Surrogate-model predictions

Q: What does ML-DFT (r2SCAN) give for interstitial zirconium diffusion in WS2 (P6_3/mmc) (bulk 2H, q=+2)?
A: The migration barrier is 1.38 eV.

Q: What does ML-estimated hybrid DFT (HSE06) give for interstitial carbon diffusion in GeO2 (P3_121) (α-quartz, q=0)?
A: The migration barrier is 2.17 eV.

Task: estimate the ML-estimated hybrid DFT (HSE06) result for vacancy-mediated silicon diffusion on the aluminum sublattice in AlAs (q=-2).
Answer: migration barrier 2.41 eV

Q: What does ML-estimated hybrid DFT (HSE06) give for interstitial bismuth diffusion in Sc2O3 (Ia-3) (bixbyite, q=+5)?
A: The migration barrier is 2.45 eV.